Surrogate-model predictions

| Formula | Method | Remark | Work of separation (WoS) [J m⁻²] |
|---|---|---|---|
| film of Al3Sc(111) on litharge-structured SnO(001) | ML-estimated r2SCAN+rVV10 | this method failed a lab check: a work of adhesion's change between two substrates | 0.75 |
| film of TiN(001) on Al2O3(01−12) (corundum type) | ML-estimated r2SCAN+rVV10 | this method failed a lab check: a work of adhesion's change between two substrates | 1.17 |